Rough figures, taken from calculations and perturbed at random.

Going by approximate HSE06+SOC, the valence band step from InSb to Hg0.3125Cd0.6875S0.125Te0.875 for Hg0.3125Cd0.6875S0.125Te0.875/InSb on InSb(110) should be -0.49 eV.
For GaAs0.4375P0.5625/AlP on AlP(001), the valence band step from AlP to GaAs0.4375P0.5625 expected from approximate HSE06+SOC is about 0.96 eV.
Turning to the junction between Sr0.5Ca0.5Hf0.5Sn0.5O3 and CaSnO3, coherently strained to (001)-oriented Sr0.5Ca0.5Hf0.5Sn0.5O3, the approximate dielectric-dependent hybrid+SOC valence band step from CaSnO3 to Sr0.5Ca0.5Hf0.5Sn0.5O3 amounts to about -0.03 eV.
Next is the junction between In0.375Ga0.625As0.375P0.625 and AlxGa1−xAs (x = 0.4375), coherently strained to (001)-oriented GaAs, where approximate HSE06+SOC puts the valence band step from Al0.4375Ga0.5625As to In0.375Ga0.625As0.375P0.625 at about -0.2 eV.
Result for the junction between AlAs1−xPx (x = 0.75) and AlAs1−xPx (x = 0.5), coherently strained to (110)-oriented GaAs, approximate HSE06+SOC level, valence band step from AlAs0.5P0.5 to AlAs0.25P0.75: 0.01 eV.
Based on approximate HSE06+SOC, the valence band step from GaAs0.4375P0.5625 to In0.1875Al0.8125P for the junction between InxAl1−xP (x = 0.1875) and GaAs1−xPx (x = 0.5625), coherently strained to (110)-oriented GaAs0.6875P0.3125 is estimated at about -0.7 eV.
[approximate HSE06+SOC] The valence band step from Si0.125Ge0.875 to Al0.9375Ga0.0625As for the junction between AlxGa1−xAs (x = 0.9375) and Si1−xGex (x = 0.875), coherently strained to (110)-oriented GaAs is about -0.84 eV.
Entry for Si0.90625Sn0.09375/Si0.625Ge0.375 on Si(001): approximate HSE06+SOC valence band step from Si0.625Ge0.375 to Si0.90625Sn0.09375 = about -0.1 eV.
Checked the approximate HSE06+SOC valence band step from In0.8125Al0.1875P to InP for InP/In0.8125Al0.1875P on InP(110) and got about 0.07 eV.
Applied to the junction between PbSnO3 and PbSnxTi1−xO3 (x = 0.5), coherently strained to (001)-oriented PbSn0.5Ti0.5O3, approximate dielectric-dependent hybrid+SOC gives the valence band step from PbSn0.5Ti0.5O3 to PbSnO3 as about -0.3 eV.
In this work, the valence band step from In0.125Al0.125Ga0.75N to GaN for the junction between GaN and In0.125Al0.125Ga0.75N, coherently strained to (0001)-oriented GaN (remark: this method failed a lab check: barrier for holes) at the approximate HSE06+SOC level is about -0.3 eV.
Evaluating the valence band step from MgSe0.25Te0.75 to In0.5Al0.5Sb for the junction between InxAl1−xSb (x = 0.5) and MgSe1−xTex (x = 0.75), coherently strained to (110)-oriented In0.5Al0.5Sb with approximate HSE06+SOC gives about 1.48 eV.
Based on approximate HSE06+SOC, the valence band step from ZnO to Mg0.3125Zn0.6875O for Mg0.3125Zn0.6875O/ZnO on GaN(10−10) (remark: this method failed a lab check: barrier for holes) is estimated at -0.1 eV.
Note on the junction between InxGa1−xAs (x = 0.625) and InxGa1−xAs (x = 0.375), coherently strained to (001)-oriented InP: valence band step from In0.375Ga0.625As to In0.625Ga0.375As with approximate HSE06+SOC is 0.38 eV.
If approximate dielectric-dependent hybrid+SOC is used for β-Ga2O3/β-Al0.5In0.5GaO3 on β-Ga2O3(001) (remark: this method failed a lab check: barrier for holes), the resulting valence band step from β-Al0.5In0.5GaO3 to β-Ga2O3 is about -0.09 eV.
Estimated valence band step from Al0.5625Ga0.4375As0.4375Sb0.5625 to In0.6875Al0.3125As for the junction between InxAl1−xAs (x = 0.6875) and Al0.5625Ga0.4375As0.4375Sb0.5625, coherently strained to (001)-oriented InP (approximate HSE06+SOC): -0.27 eV.
The approximate HSE06+SOC valence band step from Al0.5625Ga0.4375As0.9375Sb0.0625 to GaAs for GaAs/Al0.5625Ga0.4375As0.9375Sb0.0625 on GaAs(001) is about 0.2 eV.
We report the approximate HSE06+SOC valence band step from Al0.5625Ga0.4375N to In0.1875Ga0.8125N for the junction between InxGa1−xN (x = 0.1875) and AlxGa1−xN (x = 0.5625), coherently strained to (0001)-oriented GaN (remark: this method failed a lab check: barrier for holes) as 0.4 eV.
